Formula, Symmetry, Method, ΔHf [eV atom⁻¹]
tantalum niobium boride Ta3Nb3B4, Amm2, ML-r2SCAN meta-GGA, -0.74